{"formula": "GePoO4", "sg": "I41/a", "xc": "ML-DFT-r2SCAN", "hole mass [m_e]": 1.74}
{"formula": "SrSb2S4", "sg": "P21/c, no. 14", "xc": "ML-r2SCAN+rVV10", "hole mass [m_e]": 1.28}
{"formula": "ZnMn2CaCs4F12", "sg": "P-3m1, no. 164", "xc": "ML-r2SCAN+U", "hole mass [m_e]": 29.3}
{"formula": "Mn3TiTe4", "sg": "P-43m", "xc": "ML-DFT-r2SCAN", "hole mass [m_e]": 1.97}
{"formula": "CdGa2Se4", "sg": "I-42m", "xc": "ML-DFT-r2SCAN", "hole mass [m_e]": 0.70}
{"formula": "SiOSe", "sg": "I212121, no. 24", "xc": "ML-r2SCAN+rVV10", "hole mass [m_e]": 1.21}
{"formula": "TiBa4N4", "sg": "P-1, no. 2", "xc": "ML-DFT-r2SCAN", "hole mass [m_e]": 1.47}
{"formula": "Al17O21N3", "sg": "Cm", "xc": "ML-r2SCAN+rVV10", "hole mass [m_e]": 5.9}
{"formula": "Nd4Si2O7Se3", "sg": "P6/mmm, no. 191", "xc": "ML-DFT-r2SCAN", "hole mass [m_e]": 1.13}
{"formula": "La3ScMn2Sn2S10", "sg": "Pnn2", "xc": "ML-r2SCAN+rVV10", "hole mass [m_e]": 1.21}
{"formula": "H4B2Se4", "sg": "P21/c, no. 14", "xc": "ML-r2SCAN+rVV10", "hole mass [m_e]": 1.36}
{"formula": "Ti2Na2O5", "sg": "P21/c, no. 14", "xc": "ML-DFT-r2SCAN", "hole mass [m_e]": 5.6}
{"formula": "RhRbCsF6", "sg": "C2, no. 5", "xc": "ML-DFT-r2SCAN", "hole mass [m_e]": 30.9}
{"formula": "NiCs3O3", "sg": "P21/c, no. 14", "xc": "ML-DFT-r2SCAN", "hole mass [m_e]": 24.6}
{"formula": "V2Ti2O7", "sg": "P-1, no. 2", "xc": "ML-r2SCAN+U", "hole mass [m_e]": 10.1}
{"formula": "Nd4S3Br6", "sg": "C2/c", "xc": "ML-r2SCAN+rVV10", "hole mass [m_e]": 2.37}
{"formula": "Sn2Cd2KCs3", "sg": "Pm, no. 6", "xc": "ML-DFT-r2SCAN", "hole mass [m_e]": 1.57}
{"formula": "Hg3Cd3CeBaRb2Se10", "sg": "P-1, no. 2", "xc": "ML-r2SCAN+rVV10", "hole mass [m_e]": 1.77}
{"formula": "Cu2GeO4", "sg": "P4/nmm, no. 129", "xc": "ML-r2SCAN+U", "hole mass [m_e]": 4.3}
{"formula": "C13H12Cl2O6Zn", "sg": "P-1, no. 2", "xc": "ML-r2SCAN+rVV10", "hole mass [m_e]": 8.1}
{"formula": "Sr5Sn2P6", "sg": "Pbam", "xc": "ML-DFT-r2SCAN", "hole mass [m_e]": 0.58}
{"formula": "ThAu2K2S4", "sg": "C2/m, no. 12", "xc": "ML-DFT-r2SCAN", "hole mass [m_e]": 1.00}
{"formula": "C11H12N4O8Zn2", "sg": "F-43m", "xc": "ML-r2SCAN+rVV10", "hole mass [m_e]": 10.1}
{"formula": "C6H8AgBrN2", "sg": "Pna21", "xc": "ML-r2SCAN+rVV10", "hole mass [m_e]": 3.9}